Estimated by a model fitted to DFT

P-3m1 TiSe2 (0001) on Cmcm ZrTe5 (010); ML-estimated r2SCAN+rVV10; work of interfacial separation 0.22 J/m²
Cmcm LaRh (010) on Pmn21 Cu2CdSiS4 (010); ML-estimated r2SCAN+rVV10 (remark: this method failed a lab check: work of separation); work of interfacial separation 1.32 J/m²
Rh(111) on MgF2(110) (rutile structure); ML-estimated r2SCAN+rVV10 (remark: this method failed a lab check: a work of adhesion's change between two substrates); work of separation (WoS) 0.6 J/m²
P63/mmc Co (10-10) on Cmcm ScGe2 (021); ML-estimated r2SCAN+rVV10; work of interfacial separation 3.06 J/m²
Pbcn AlTaO4 (010) on Aea2 Si2CN4 (100); ML-estimated r2SCAN+rVV10; work of interfacial separation 2.14 J/m²
Pm-3n Nb3Au (100) on F-43m InP (100); ML-estimated r2SCAN+rVV10 (remark: this method failed a lab check: work of separation); work of interfacial separation 3.32 J/m²
I4/mmm WSi2 (110) on Pm-3m PdCu3 (111); ML-estimated r2SCAN+rVV10; work of interfacial separation 3.75 J/m²
Pm-3m YB6 (111) on Fm-3m SrCl2 (111); ML-estimated r2SCAN+rVV10 (remark: this method failed a lab check: work of separation); work of interfacial separation 0.31 J/m²
Pbam Y4C5(100) on Fd-3m Ti2C(111); ML-estimated r2SCAN+rVV10; work of interfacial separation 2.45 J/m²
Im-3m Li(100) on I4/mmm NbPd3(001); ML-estimated r2SCAN+rVV10; work of interfacial separation 2.45 J/m²
R-3c Ni3C (10-14) on P42/mnm CoF2 (100); ML-estimated r2SCAN+rVV10 (remark: this method failed a lab check: work of separation); work of interfacial separation 0.94 J/m²
P63/mmc Hf (10-10) on P3121 BeF2 (10-10); ML-estimated r2SCAN+rVV10 (remark: this method failed a lab check: work of separation); work of interfacial separation 1.45 J/m²
C2/m TiO (20-1) on Pm-3m NiAl (110); ML-estimated r2SCAN+rVV10; work of interfacial separation 2.41 J/m²
I4/mcm Zr2Ni (211) on P21/m Ir4Si5 (001); ML-estimated r2SCAN+rVV10; work of interfacial separation 4.33 J/m²
Fddd TiGe2 (010) on Cmcm HfSi2 (010); ML-estimated r2SCAN+rVV10; work of interfacial separation 2.87 J/m²
Cmme Pb2OClF(010) on Amm2 KNbO3(100); ML-estimated r2SCAN+rVV10; work of interfacial separation 0.41 J/m²
Pm-3m PrB6 (111) on I4/mcm Ta5Ge3 (101); ML-estimated r2SCAN+rVV10; work of interfacial separation 2.98 J/m²
AgMg (110)/corundum-structured Al2O3 (11−20); ML-estimated r2SCAN+rVV10 (remark: this method failed a lab check: a work of adhesion's change between two substrates); work of separation (WoS) 1.08 J/m²
Pm-3m HoTl(110) on Pnma BaI2(001); ML-estimated r2SCAN+rVV10 (remark: this method failed a lab check: work of separation); work of interfacial separation 0.61 J/m²
P2/c ScNbO4(110) on Fm-3m AgBr(100); ML-estimated r2SCAN+rVV10; work of interfacial separation 0.42 J/m²
Fd-3m LaRu2 (100) on Pnma ZrPtGe (100); ML-estimated r2SCAN+rVV10; work of interfacial separation 3.68 J/m²
C2/m CuAl(10-1) on Fddd RuAl2(101); ML-estimated r2SCAN+rVV10 (remark: this method failed a lab check: work of separation); work of interfacial separation 2.91 J/m²
P-3m1 TiSe2(0001) on I4/m Zr5Te4(110); ML-estimated r2SCAN+rVV10; work of interfacial separation 0.78 J/m²
Pm-3m RbGeI3 (110) on R-3m Ba3Nb2O8 (01-12); ML-estimated r2SCAN+rVV10; work of interfacial separation 0.55 J/m²
R-3c LaCuO3 (01-12) on Fm-3m YP (100); ML-estimated r2SCAN+rVV10; work of interfacial separation 3.59 J/m²
Im-3m Nb (111) on Pm-3m ThTe (100); ML-estimated r2SCAN+rVV10; work of interfacial separation 3.58 J/m²
Fm-3m Ir (100) on R-3m KTbS2 (0001); ML-estimated r2SCAN+rVV10 (remark: this method failed a lab check: work of separation); work of interfacial separation 0.56 J/m²
Fd-3m LaMg2 (110) on R-3m PtCoO2 (01-12); ML-estimated r2SCAN+rVV10; work of interfacial separation 3.11 J/m²
Fm-3m MgS (100) on C2/m As2Te3 (001); ML-estimated r2SCAN+rVV10; work of interfacial separation 0.29 J/m²
Fm-3m InTe (100) on R-3m NaLuS2 (10-14); ML-estimated r2SCAN+rVV10 (remark: this method failed a lab check: work of separation); work of interfacial separation 0.4 J/m²
Pm-3m HfRu (111) on P63/mmc Hf (10-10); ML-estimated r2SCAN+rVV10; work of interfacial separation 5.13 J/m²
Pm-3m SmRh(100) on Cmcm ScSi(001); ML-estimated r2SCAN+rVV10; work of interfacial separation 3.61 J/m²